Machine-learning estimates, not calculations

- Fm-3m ZrC(100) on Pm-3m TmIn3(111): ML-r2SCAN+rVV10 interface separation energy 1.74 J m⁻²
- Hf(0001) (P63/mmc) on top of BeO(0001)A (P63mc): ML-r2SCAN+rVV10 (remark: this method failed a lab check: work of separation) interface separation energy 2.22 J m⁻²
- Rb2S(111) (Fm-3m) on top of Sr2ZnN2(001) (I4/mmm): ML-r2SCAN+rVV10 interface separation energy 0.25 J m⁻²
- P-6m2 ZrTe(10-10) on Immm Rb2PtS2(011): ML-r2SCAN+rVV10 (remark: this method failed a lab check: work of separation) interface separation energy 0.36 J m⁻²
- PdGa(110) (P213) on top of TiAl3(001) (I4/mmm): ML-r2SCAN+rVV10 interface separation energy 3.27 J m⁻²
- Pnnm PtGe2(110) on I-42d AgGaS2(101): ML-r2SCAN+rVV10 (remark: this method failed a lab check: work of separation) interface separation energy 0.9 J m⁻²
- R-3m LiPb(10-11) on P4/nmm HfSiS(001): ML-r2SCAN+rVV10 interface separation energy 0.93 J m⁻²
- HfSiO4(100) (I41/amd) on top of AlSb(110) (F-43m): ML-r2SCAN+rVV10 interface separation energy 1.2 J m⁻²
- P-421c Pd4Se(100) on I4/mcm Cr5B3(001): ML-r2SCAN+rVV10 interface separation energy 4.94 J m⁻²
- Pnnm NiSb2(010) on Fm-3m CoSi2(111): ML-r2SCAN+rVV10 interface separation energy 1.44 J m⁻²
- Fd-3m LaRu2(111) on I-42m V3S(101): ML-r2SCAN+rVV10 interface separation energy 3.01 J m⁻²
- P63/mmc MnAs(10-10) on Im-3m Nb(110): ML-r2SCAN+rVV10 interface separation energy 2.92 J m⁻²
- ZrSiO4(100) (I41/amd) on top of TaRuSb(110) (F-43m): ML-r2SCAN+rVV10 interface separation energy 1.86 J m⁻²
- P-3m1 SrMg2Bi2(0001) on Cmc21 Cs2Se3(110): ML-r2SCAN+rVV10 interface separation energy 0.43 J m⁻²
- LaMg3(110) (Fm-3m) on top of K2Se3(010) (Cmc21): ML-r2SCAN+rVV10 (remark: this method failed a lab check: work of separation) interface separation energy 2.4 J m⁻²
- In(001) (I4/mmm) on top of BaSiO3(001) (P212121): ML-r2SCAN+rVV10 (remark: this method failed a lab check: work of separation) interface separation energy 0.5 J m⁻²
- Dy(0001) (P63/mmc) on top of ZrSi(001) (Cmcm): ML-r2SCAN+rVV10 interface separation energy 2.77 J m⁻²
- BaSnO3(110) (Pm-3m) on top of YN(100) (Fm-3m): ML-r2SCAN+rVV10 interface separation energy 1.32 J m⁻²
- NbN(10-10) (P-6m2) on top of ZnRh2O4(110) (Fd-3m): ML-r2SCAN+rVV10 (remark: this method failed a lab check: work of separation) interface separation energy 1.95 J m⁻²
- ZrIr3(111) (Pm-3m) on top of ZnPtF6(01-12) (R-3): ML-r2SCAN+rVV10 (remark: this method failed a lab check: work of separation) interface separation energy 1.47 J m⁻²
- InP(110) (F-43m) on top of Na2S5(110) (Pnma): ML-r2SCAN+rVV10 interface separation energy 0.39 J m⁻²
- film of Cu(001) on Ta-ended Ta2AlC(0001) (211 MAX structure): ML-r2SCAN+rVV10 (remark: this method has passed no lab check, and failed one on pairs that react) work of interfacial separation per unit area 4.62 J m⁻²
- ZrSi2(001) (Cmcm) on top of SiO2(100) (I-42d): ML-r2SCAN+rVV10 (remark: this method failed a lab check: work of separation) interface separation energy 1.84 J m⁻²
- Hf3Te2(001) (I4/mmm) on top of YB2(10-11) (P6/mmm): ML-r2SCAN+rVV10 interface separation energy 0.88 J m⁻²